Rough figures, taken from calculations and perturbed at random.

Result for the nitrogen-silicon pair (N(O)–Si(Zr)) in monoclinic ZrO2, approximate HSE06 level, trap depth Ec − Et (2+/3+): 2.9 eV.
Estimated shift in band alignment of Si0.5Ge0.5 with respect to silicon for N substituting for Ge or Si at the Si0.5Ge0.5/Si(001) heterointerface (1.69×10¹⁴ per cm²) (remark: another sort of site lies lower; the alloy is an ordered stand-in) (approximate r²SCAN): 0.0 eV.
For C on Ga's site next to O on N's site in wurtzite GaN (P63mc), the lowest energy found relative to the nearest-neighbour configuration for defects 3.23 Å apart in charge state +2 at the approximate r²SCAN level of theory is about 1.1 eV.
Using approximate r²SCAN, we find that the trap level Et − Ev (-/0) for Mg on Zn's site next to N on O's site in wurtzite ZnO (P63mc) is 0.97 eV.
Modelling Br(i) migration in ordered crystalline InGaZnO4 (charge state -1) (remark: r2SCAN's barrier changed by -0.40 eV from the smaller supercell to the larger, so it may not be converged in the cell's size; In r2SCAN another form that isn't compact lies up to 0.2 eV below the one that the barrier counts from) with approximate r²SCAN, one finds that the upper limit of the migration energy within the (0 0 1) plane is about 1.07 eV.
The approximate r2SCAN+rVV10 with HSE06 band edges prediction for the hole barrier from HfSe2 into MoSeS of a molybdenum sulfide selenide/hafnium diselenide van der Waals heterostructure (remark: this method failed a lab check: barrier for holes) is 0.4 eV.
In this work, the trap depth Ec − Et (+/2+) for a vacancy of C next to a vacancy of C in C (Fd-3m) at the approximate HSE06 level is about 4.9 eV.
[approximate PBE0] The trap level Et − Ev (-/0) for the magnesium-vacancy pair (Mg(Sc)–V(O)) in cubic Sc2O3 (Ia-3, No. 206) is 4.3 eV.
Density functional theory with approximate r2SCAN+rVV10 puts the interfacial work of separation for a lead(001)/niobium monoboride (010) (CrB type) stack at 2.44 J/m2.
For the O-on-N substitutional defect at the interface of Al0.25Ga0.75N on (0001)-oriented GaN (2.85×10¹⁴ per cm²), the approximate r²SCAN segregation energy from bulk Al0.25Ga0.75N is about 0.0 eV.
